Machine-learning estimates, not calculations

- bixbyite In2O3, 1NN complex of Se occupying one O site with substitutional N on the O site: estimated HSE06 energy gain upon N_O(+4) + Se_O(+2) → N_O–Se_O(+6) -1.33 eV
- bulk 2H-MoS2, first-neighbour pair formed by a single Cr interstitial and Ti occupying one Mo site: estimated HSE06 neutral-state association energy 3.38 eV
- HfO2 [P21/c], P migration by the interstitial mechanism, monoclinic, charge +1: ML-estimated r2SCAN migration energy 2.32 eV
- ZnTe [F-43m], molybdenum migration by the interstitial mechanism, zinc-blende, charge 0: estimated HSE06 energy barrier for diffusion (excluding formation) 0.84 eV
- AlN [P63mc], Mn interstitial carrying total charge +2, wurtzite: ML-estimated HSE06 migration barrier 2.07 eV
- HfSiO4, mobile interstitial As in charge state +1, zircon-type: ML-HSE06 rate-limiting migration barrier 0.82 eV
- tetragonal SnO, B on Sn's site next to interstitial Li: ML-estimated HSE06 (remark: shallow levels aren't counted) +2/0 level, VBM-referenced 0.13 eV
- 4H-SiC, F on C's site next to S on C's site: estimated HSE06 fixed-charge binding energy for F_C(-1) + S_C(0) → F_C–S_C(-1) 1.66 eV
- zinc-blende AlAs [F-43m], N_As-Si_Al complex: ML-estimated HSE06 equilibrium binding energy at the valence band's top -0.12 eV
- Si2N2O [Cmc21], single W atom replacing Si adjacent to S at a site normally held by O: ML-HSE06 binding energy with pair and constituents neutral 0.83 eV
- beta-Ga2O3, Cu_Ga-Sn_Ga complex: ML-predicted HSE06 binding energy evaluated at mid-gap 0.49 eV
- θ-Al2O3, complex of Mo occupying one Al site and one Zn atom in place of a host Al atom at nearest-neighbour separation: ML-estimated HSE06 binding energy (positive if they attract) (between neutral defects) 3.39 eV